Estimated by a model fitted to DFT

We ran estimated HSE06 on the Mg-on-In substitution with one O atom in an interstitial position as its nearest neighbour in cubic In2O3 (remark: shallow levels aren't counted) and found that its +1/0 level below the conduction band minimum is 1.39 eV.
We ran ML-HSE06 on Mo_i in the +3 charge state in InP (zinc-blende) and found that its energy barrier for diffusion (excluding formation) is 1.83 eV.
We ran surrogate HSE06 on the Te_O-F_i complex in MgO [Fm-3m] and found that its binding energy (positive if they attract) (Te_O(+2) + F_i(0) → Te_O–F_i(+2)) is 2.26 eV.
We ran surrogate HSE06 on the nearest-neighbour pair of substitutional F on the O site and one K atom in place of a host Al atom in θ-Al2O3 [C2/m] (remark: shallow levels aren't counted) and found that its ε(+2/+1) referenced to the valence band edge is 0.12 eV.
We ran estimated HSE06 on migration of interstitial molybdenum in GeO2 [P3121] (α-quartz, charge 0) and found that its diffusion barrier is 1.31 eV.
When the S-on-As substitution and a single N interstitial on neighbouring sites in zinc-blende GaAs is calculated with ML-HSE06, the binding energy (positive if they attract) (S_As(+1) + N_i(-1) → S_As–N_i(0)) is 0.88 eV.
We ran ML-estimated HSE06 on Sc replacing a Hf atom beside B substituting for Si in hafnon, HfSiO4 (remark: shallow levels aren't counted) and found that its ε(+1/0) referenced to the valence band edge is 0.34 eV.
We ran surrogate HSE06 on rhenium at a hafnium site paired with an extra, interstitial nitrogen atom in monoclinic HfO2 [P21/c] and found that its binding energy with the Fermi level at mid-gap is 0.94 eV.
When B on Ge's site next to interstitial Mn in diamond-cubic Ge [Fd-3m] is calculated with estimated HSE06, the binding energy (positive if they attract) (Fermi level at the conduction band's bottom) is 0.34 eV.
We ran ML-estimated HSE06 on a nearest-neighbor pair of a Sc atom occupying a Zn site and substitutional Ga on the Zn sublattice in zinc-blende ZnSe and found that its equilibrium binding energy at mid-gap is -0.25 eV.
When Zn on the Si sublattice as a nearest neighbour of Re occupying one Si site in α-quartz SiO2 [P3221] is calculated with estimated HSE06, the binding energy (positive if they attract) (Re_Si(+2) + Zn_Si(0) → Re_Si–Zn_Si(+2)) is 2.17 eV.
When the nearest-neighbour pair of Si on the C sublattice and Bi on the C sublattice in 4H-SiC is calculated with ML-predicted HSE06, the binding energy (positive if they attract) (between neutral defects) is 0.1 eV.
When a C_O substitution paired with Lu on the La site in hexagonal La2O3 is calculated with ML-estimated HSE06 (remark: shallow levels aren't counted), the ε(+2/0) referenced to the valence band edge is 3.1 eV.
We ran ML-estimated HSE06 on the Zn_Al-N_i pair in wurtzite AlN (remark: shallow levels aren't counted) and found that its transition level above valence band (0/-1) is 2.98 eV.
When Ta migration by the interstitial mechanism in GaP [F-43m] (zinc-blende, charge +2) is calculated with ML-r2SCAN, the migration energy is 1.88 eV.
We ran ML-estimated HSE06 on C on O's site next to I on O's site in rutile SnO2 [P42/mnm] (remark: shallow levels aren't counted) and found that its energy of the +1/0 transition above the valence band top is 2.37 eV.
We ran estimated HSE06 on the Cl_O-Te_O complex in B4 ZnO and found that its binding energy (positive if they attract) (Cl_O(+1) + Te_O(0) → Cl_O–Te_O(+1)) is 0.01 eV.
We ran ML-estimated HSE06 on Se on N's site next to interstitial F in wurtzite GaN (remark: shallow levels aren't counted) and found that its energy of the +2/0 transition above the valence band top is 0.23 eV.
We ran ML-estimated HSE06 on interstitial Fe next to interstitial Mn in silicon and found that its binding energy at E_F = mid-gap is 0.46 eV.
When the 1NN complex of S at a site normally held by N with the O-on-N substitution in β-Si3N4 is calculated with estimated HSE06, the fixed-charge binding energy for O_N(-1) + S_N(+1) → O_N–S_N(0) is 1.32 eV.
When In on Ga's site next to Li on Ga's site in β-Ga2O3 is calculated with ML-estimated HSE06, the binding energy (positive if they attract) (between neutral defects) is 0.08 eV.
We ran ML-estimated HSE06 on the nearest-neighbour configuration of one Li atom in place of a host Si atom and N occupying one O site in sinoite (Si2N2O) and found that its binding energy (positive if they attract) (Li_Si(-2) + N_O(-1) → Li_Si–N_O(-3)) is -0.74 eV.
We ran ML-estimated HSE06 on the first-neighbour pair formed by an extra Cu atom between lattice sites and one Lu atom in place of a host Zn atom in ZnTe [F-43m] and found that its stabilization energy of the pair in Lu_Zn(+1) + Cu_i(+1) → Lu_Zn–Cu_i(+2) is -0.1 eV.
We ran surrogate HSE06 on a complex of Be substituting for In and Li replacing an In atom in In0.5Ga0.5As, with In and Ga in alternate (001) planes (the real alloy is mostly random) (remark: shallow levels aren't counted) and found that its -2/-3 charge-state transition energy above the VBM is 0.59 eV.
When Sc on the Zr site beside Mn on the Hf site in Hf0.5Zr0.5O2 in hafnia's polar orthorhombic form, with Hf and Zr in alternate (001) planes is calculated with ML-HSE06, the binding energy (positive if they attract) (Mn_Hf(-2) + Sc_Zr(-1) → Mn_Hf–Sc_Zr(-3)) is -0.24 eV.
When the 0 state of Ge interstitial in tetragonal ZrO2 is calculated with ML-estimated r2SCAN, the activation energy for migration is 1.27 eV.
We ran ML-estimated HSE06 on F in place of one O atom next to K on the Ti site in anatase TiO2 [I41/amd] (remark: shallow levels aren't counted) and found that its 0/-2 thermodynamic level below the CBM is 1.98 eV.
We ran ML-predicted HSE06 on the first-neighbour pair formed by Be substituting for Al and the Cl interstitial in zinc-blende AlAs [F-43m] and found that its pair binding energy at total charge -2 is -0.06 eV.
We ran ML-predicted HSE06 on the Sc_Sn-Si_Sn pair in alpha-SnO [P4/nmm] (remark: shallow levels aren't counted) and found that its ε(+1/-1) − E_V is 0.31 eV.
When the K_W-Sr_W complex in 2H-WS2 [P63/mmc] is calculated with ML-HSE06 (remark: shallow levels aren't counted), the -2/-3 level, VBM-referenced is 1.22 eV.